formula  space group  system  functional  result
BiF4  Fdd2  absolute temperature 300 K  ML-r²SCAN  lattice thermal conductivity without isotope scattering 0.86 W/m-K
yttrium sulfide (Y2S3)  Pnma  absolute temperature 300 K  ML-r2SCAN+rVV10  lattice thermal conductivity without isotope scattering 3.5 W/m-K
Hf2N2Se  P-3m1  absolute temperature 300 K  ML-r²SCAN  lattice thermal conductivity without isotope scattering 16.1 W/m-K
Cs2K5O2Cl3  I4/mmm  absolute temperature 300 K  ML-r²SCAN  lattice thermal conductivity without isotope scattering 0.73 W/m-K
BaP4As2  Pnma  -  ML-r2SCAN+rVV10  direction-averaged phonon thermal conductivity of the isotopically pure crystal at room temperature from the Boltzmann transport equation with r2SCAN 3.07 W/m-K
CsAgCdS2  Cccm  absolute temperature 300 K  ML-r2SCAN+rVV10  lattice thermal conductivity without isotope scattering 0.72 W/m-K
Cs2Be4Zn5S10  R3m  temperature: 300  ML-r²SCAN  direction-averaged phonon thermal conductivity of the isotopically pure crystal at room temperature from the Boltzmann transport equation with r2SCAN 4.0 W/m-K
ordered CaCdMo1.5W0.5O8  P21/c  absolute temperature 300 K  ML-r²SCAN  lattice thermal conductivity without isotope scattering 1.06 W/m-K
TlHgPS3  Cmce  absolute temperature 300 K  ML-r2SCAN+rVV10  lattice thermal conductivity without isotope scattering 0.46 W/m-K
Li2TlAlTe4  I-4  -  ML-r2SCAN+rVV10  direction-averaged phonon thermal conductivity of the isotopically pure crystal at room temperature from the Boltzmann transport equation with r2SCAN 2.56 W/m-K
La8Cu3O16  P1  absolute temperature 300 K  ML-r²SCAN  lattice thermal conductivity without isotope scattering 3.5 W/m-K
Cs3ZnSnSbS7  Fddd  -  ML-r²SCAN  direction-averaged phonon thermal conductivity of the isotopically pure crystal at room temperature from the Boltzmann transport equation with r2SCAN 0.43 W/m-K